Crystal	Symmetry	Theory	Modulus of rigidity (G) [GPa]
hexagonal NbTcSb	P-62m	ML-r²SCAN	61
melilite-type Ba2MnSi2O7	-	ML-r²SCAN	38
trigonal In2Ni9RhO22	P3m1	ML-r2SCAN+U	52
trigonal Zr4AgAl	P-31c	ML-r²SCAN	42